Estimates, from a fitted model

Columns: ML-estimated volume per atom [Å³]; ML-estimated bulk modulus K [GPa]; ML-estimated Debye temperature Θ_D [K]
Na₃Y₃Cu₃H₂S₁₀, 19.00 49.8 297
Zn3Ru2O7Br2, 15.37 61 291
GdNiN₂, 11.91 151 409
Sr₃Cs₃InI₁₂, 47.3 11.1 105
NbH₇O₄N₂Cl₆, 15.40 11.6 213
Ba₂Sr₃Ge₅S₁₂, 25.2 39.6 254
Ba2SbI, 44.6 22.8 153
Yb2ScMo2, 23.0 74 194
Dy₀.₅₄Lu₀.₄₆H₁.₉₆N₀.₀₂, 11.28 84 378
NaNiSO4F, 11.50 64 482
KIn₂AgS₄, 25.4 35.0 200
La4SiPb4S12, 24.9 49.9 229
Zn(Si₃N₄)₂, 10.84 204 866
Ga₅As₂, 20.7 56 282
Cs₃NaBe₂F₈, 17.66 25.5 228
Zn₂BHO₄, 11.22 67 378
ErAlBiTeCl₇, 29.7 19.9 157
Na₃AgIrO₄, 13.67 58 282
Rb3Na3As2, 32.3 18.5 190
Na2Ni3Se, 15.68 72 315
Ca₂CuI₂O₂, 21.7 39.1 215
La₃Fe₀.₄Co₇.₆O₆, 13.18 143 357
Pr2IrO6, 13.45 107 330
K4SrGe3O9, 16.95 51 334